{"formula": "orthorhombic Ca2Pd3Sb4", "sg": "Pcca", "xc": "ML-DFT-r2SCAN", "ħω_p [eV]": 3.02}
{"formula": "rhombohedral Ag3AuGa4", "sg": "R3", "xc": "ML-DFT-r2SCAN", "ħω_p [eV]": 5.29}